{"compound": "EuYGe2O7", "space_group": "C2, no. 5", "system": "interstitial yttrium diffusion, ion charge: 1, path: the easiest", "method": "ML-HSE06 on a learned potential's paths", "Em [eV]": 1.18}